CuPdBa4La2 [No. 38] / ML-r2SCAN meta-GGA / lowest principal unscreened plasma frequency: 1.4 eV
Y2CaAl2 [Cmmm] / ML-r2SCAN meta-GGA / energy of the lowest-lying plasmon: 12 eV